Machine-learning estimates, not calculations

[ML-HSE06] Y3Al5O12 [Ia-3d], W interstitial in the +2 charge state, garnet: kinetic barrier to long-range diffusion = 1.42 eV
[ML-r2SCAN] Ga2O3 [C2/m], diffusing Zn interstitials, q = 0, β-phase: migration barrier = 0.44 eV
[surrogate r2SCAN] Cu2O [Pn-3m], interstitial Ti atom with charge +2, cuprite: rate-limiting migration barrier = 0.7 eV
[ML-predicted HSE06] bixbyite Sc2O3, S_O–V_O pair, q = +2: activation energy for migration = 1.94 eV